Surrogate-model predictions for materials that may not exist (not simulated directly)

tetragonal VNi₃(101)/cubic CoAl₂O₄(111) | ML-r2SCAN+rVV10 (remark: this method failed a lab check) | work of separation: 2.89 J/m²
Ba₃Cu₂Ge₄Se₅ in R3 | ML-r2SCAN+rVV10 | predicted band gap: 0.51 eV
I4/mmm Cs2HgO2(001) on Pnma MoO3(100) | ML-r2SCAN+rVV10 with HSE06 band edges | valence offset (film less substrate): 2.24 eV
Rb₂OsO₂Br₄ in I4/mmm, (102) slab | ML-r2SCAN+rVV10 | surface energy: 0.19 J/m2
orthorhombic InGaN₂(010) [wurtzite (10-10)]/rhombohedral LaAlO₃(101̄4) interface | ML-r2SCAN+rVV10 with HSE06 band edges | valence offset (film less substrate): 1.87 eV
Ta₂O₅-ZrO₂ glass (molar ratio 73.9:26.1) | ML-r2SCAN+rVV10 (remark: a learned potential made the glass) | density: 7.30 g/cm³
Br in the Cu matrix (T = 900 K) | ML-r2SCAN meta-GGA | free energy of segregation to grain boundaries: -1.09 eV
AuGa2 on F-terminated diamond(110) | ML-r2SCAN with HSE06 band edges (remark: this method failed a lab check) | electron barrier: 0.75 eV
amorphous Al84Ti16 oxide | ML-r2SCAN with HSE06's shift (remark: a learned potential made the glass; this method failed a lab check) | predicted Tauc gap: 4.34 eV
La₂Li in P6₃/mmc | ML-r2SCAN meta-GGA | bulk modulus: 22.5 GPa
monolayer BiOCl/Zr(101̄0) interface | ML-r2SCAN+rVV10 | unrelaxed work of separation: 3.99 J/m²
In0.1875Al0.8125Sb/InAs on Al0.75Ga0.25Sb(001) | ML-HSE06 + spin-orbit coupling (remark: this method failed a lab check) | hole barrier from the first layer into the second: 0.26 eV